Machine-learning estimates (not first-principles results):

tetragonal AlMg₂CuS₄ [I-42m, No. 121]
functional: ML-r2SCAN
Debye temperature: 383 K

triclinic Cu₂Si₂O₅ [P1, No. 1]
functional: ML-r²SCAN+U
Debye temperature: 351 K

monoclinic strontium orthotitanate [P2₁/c, No. 14]
functional: ML-r2SCAN
Debye temperature: 406 K

orthorhombic Zn₂PtBaSi [Imm2, No. 44]
functional: ML-r2SCAN
Debye temperature: 227 K

tetragonal Pt₅Co₄ [P4/nmm, No. 129]
functional: ML-r2SCAN
Debye temperature: 331 K

tetragonal NbNi₂Ir [P4/mmm, No. 123]
functional: ML-r2SCAN
Debye temperature: 430 K

SmOs2 [Fd-3m]
functional: ML-r2SCAN
Debye temperature: 178 K

BaTa3Se6 [P63/mcm]
functional: ML-r2SCAN
Debye temperature: 231 K

MgScRhIn [F-43m]
functional: ML-r2SCAN
Debye temperature: 302 K

Ag5SbSe4 [Immm]
functional: ML-r2SCAN
Debye temperature: 172 K

orthorhombic Ru₃Os₃Ta₄ [Amm2, No. 38]
functional: ML-r2SCAN
Debye temperature: 354 K

SiZn4 [R-3m]
functional: ML-r2SCAN
Debye temperature: 265 K